hexagonal Ca3C3Te (P-6m2, no. 187)
functional: ML-DFT (r2SCAN)
electron polaron effective mass: 2.01 m₀

orthorhombic Y2SiO5 (Pnma, no. 62)
functional: ML-DFT (r2SCAN)
electron polaron effective mass: 1.09 m₀

monoclinic La3YSc4O12 (Pm, no. 6)
functional: ML-DFT (r2SCAN)
electron polaron effective mass: 3.44 m₀

orthorhombic SnB3 (Imma, no. 74)
functional: ML-DFT (r2SCAN)
electron polaron effective mass: 0.46 m₀

trigonal NaAlP2S6 (P-31c, no. 163)
functional: ML-DFT (r2SCAN)
electron polaron effective mass: 0.72 m₀

orthorhombic BaTl2O4 (Pnma, no. 62)
functional: ML-DFT (r2SCAN)
electron polaron effective mass: 0.290 m₀

monoclinic Lu11Y5O24 (C2, no. 5)
functional: ML-DFT (r2SCAN)
electron polaron effective mass: 0.68 m₀

triclinic Li16Zr2Se3N6 (P-1, no. 2)
functional: ML-DFT (r2SCAN)
electron polaron effective mass: 0.96 m₀

hexagonal NaMg4SbO7 (P6_3mc, no. 186)
functional: ML-DFT (r2SCAN)
electron polaron effective mass: 0.60 m₀

triclinic LiGaTe2As2Se5 (P-1, no. 2)
functional: ML-DFT (r2SCAN)
electron polaron effective mass: 0.57 m₀

C13H17N7O (P-1)
functional: ML-DFT (r2SCAN)
electron polaron effective mass: 7.5 m₀

tetragonal CdSnAs2 (I-42d, no. 122)
functional: ML-r²SCAN+rVV10 and r²SCAN
electron polaron effective mass: 0.0380 m₀